Machine-learning estimates, not calculations

When a complex of Sr at a Ga site and an extra, interstitial Ga atom in beta-Ga2O3 in C2/m is calculated with ML-predicted HSE06, the energy lowering upon pairing, Sr_Ga(-1) + Ga_i(+1) → Sr_Ga–Ga_i(0) is 0.74 eV.
We ran ML-HSE06 on the 1NN complex of Li at an interstitial site with an extra Cr atom between lattice sites in diamond-cubic Ge and found that its binding energy for E_F pinned at the valence band's top is -0.09 eV.
We ran ML-estimated HSE06 on Be on the Hf site paired with substitutional Li on the Hf sublattice in HfO2 in Pca21 (remark: shallow levels aren't counted) and found that its thermodynamic -3/-5 level above the valence band is 2.39 eV.
We ran ML-estimated HSE06 on Sb substituting for Ga in the first coordination shell of one As atom in place of a host Ga atom in zinc-blende GaAs in F-43m (remark: shallow levels aren't counted) and found that its +2/+1 thermodynamic level (from VBM) is 1.25 eV.
When the nearest-neighbour pair of Ta substituting for Y and I at a site normally held by O in bixbyite Y2O3 is calculated with ML-HSE06 (remark: shallow levels aren't counted), the transition level above valence band (-1/-2) is 5.5 eV.
We ran ML-estimated HSE06 on a N interstitial beside F at a N site in wurtzite GaN and found that its charge-neutral pair binding energy is 2.71 eV.
When a complex of I replacing a N atom and P in place of one N atom in β-Si3N4 is calculated with ML-estimated HSE06 (remark: shallow levels aren't counted), the CBM-referenced depth of ε(+3/+2) is 5.76 eV.
When Bi at a Si site next to Mg in place of one Si atom in c-Si is calculated with ML-predicted HSE06 (remark: shallow levels aren't counted), the ε(0/-1) − E_V is 0.34 eV.
When a Cl_C substitution paired with a Cl_Si substitution in 4H-SiC in P63mc is calculated with surrogate HSE06 (remark: shallow levels aren't counted), the 0/-1 level relative to the VBM is 2.88 eV.
We ran surrogate HSE06 on the V_O-H_i complex in α-quartz SiO2 in P3221 and found that its equilibrium binding energy at the valence band's top is -1.32 eV.
When an extra H atom between lattice sites and substitutional As on the Al site side by side in wurtzite AlN is calculated with ML-predicted HSE06 (remark: shallow levels aren't counted), the thermodynamic -1/-3 level above the valence band is 5.48 eV.
We ran ML-predicted HSE06 on the Cl-on-O substitution immediately neighbouring Cu on the Al sublattice in α-Al2O3 and found that its stabilization energy of the pair in Cl_O(+1) + Cu_Al(-1) → Cl_O–Cu_Al(0) is 1.46 eV.
We ran ML-predicted HSE06 on interstitial copper beside tantalum on the lanthanum site in A-type La2O3 (remark: shallow levels aren't counted) and found that its transition level above valence band (0/-1) is 4.57 eV.
When a complex of C on the B site and a Cr_i interstitial in bulk hexagonal BN is calculated with ML-predicted HSE06 (remark: shallow levels aren't counted), the (+3/+2) level measured from the valence band maximum is 0.45 eV.
When Cl on the O site paired with a O vacancy in charge state +3 in MgO in Fm-3m (rock-salt) is calculated with estimated r2SCAN, the diffusion barrier is 2.44 eV.
When Mo on Ce's site next to a vacancy of Ce in ceria (CeO2) in Fm-3m is calculated with estimated HSE06 (remark: shallow levels aren't counted), the ε(-3/-4) measured down from the conduction band edge is 0.08 eV.
We ran estimated HSE06 on one Y atom in place of a host Zn atom with one H atom in an interstitial position as its nearest neighbour in InGaZnO4 in P2/m (an ordered alloy) and found that its complex binding energy, Y_Zn(+1) + H_i(+1) → Y_Zn–H_i(+2) is -0.18 eV.
We ran ML-predicted HSE06 on a nearest-neighbor pair of Ta at a Si site and Al replacing a Si atom in orthorhombic Si2N2O (remark: shallow levels aren't counted) and found that its transition level above valence band (-1/-2) is 5.44 eV.
We ran ML-predicted HSE06 on a complex of Be in place of one Zr atom and a Mo atom occupying a Zr site in monoclinic ZrO2 and found that its defect-pair binding energy for Be_Zr(0) + Mo_Zr(+2) → Be_Zr–Mo_Zr(+2) is 0.48 eV.
We ran estimated HSE06 on Fe on Ga's site next to interstitial Fe in In0.5Ga0.5As, with In and Ga in alternate (001) planes (the real alloy is mostly random) (remark: shallow levels aren't counted) and found that its transition level above valence band (+1/0) is 0.13 eV.
When P in place of one Zr atom next to a Sr atom occupying a Hf site in HfZrO4 in Pc (an ordered alloy) is calculated with ML-predicted HSE06 (remark: shallow levels aren't counted), the transition level below conduction band (-1/-3) is 0.87 eV.
We ran ML-HSE06 on Be occupying one In site directly beside substitutional P on the O site in bixbyite In2O3 and found that its binding energy associated with Be_In(-1) + P_O(+3) → Be_In–P_O(+2) is 3.03 eV.
We ran surrogate r2SCAN on La substituting B and migrating via a B vacancy in charge state +3 in BAs (zinc-blende) and found that its energy barrier for diffusion (excluding formation) is 4.12 eV.
We ran ML-estimated r2SCAN on the S_P–V_P complex in charge state -2 in zinc-blende InP and found that its hopping barrier for long-range diffusion is 2.28 eV.